# Approximate values from a learned model (not calculations)

Pd₉Mg₂Y (P4/mmm) / ML-r2SCAN meta-GGA / shear modulus G 44.3 GPa